Rb15Na7MnIn7Bi15 in P3c1 / ML-r2SCAN+rVV10 / Tr(κ_L)/3 of the isotopically pure material at room temperature (BTE, r2SCAN functional): 0.4 W/m-K
Ba3Se2O9 in R-3c, at 300 K / ML-r²SCAN / monoisotopic lattice thermal conductivity: 1.5 W/m-K